Estimated by a model fitted to DFT

{"formula": "bulk hexagonal BN", "case": "In_B-Lu_B pair", "xc": "ML-estimated HSE06", "binding energy for In_B(-2) + Lu_B(0) → In_B–Lu_B(-2) [eV]": 0.99}
{"formula": "diamond-cubic Ge", "case": "nearest-neighbor pair of substitutional tellurium on the germanium sublattice and an Au_Ge substitution", "xc": "estimated HSE06", "remark": "shallow levels aren't counted", "ε(+1/0) referenced to the valence band edge [eV]": 0.22}